rhombohedral CuTi₂S₄ (space group R-3m, rhombohedral); ML-r2SCAN; resistivity times mean free path along worst axis: 73 ×10⁻¹⁶ Ω m²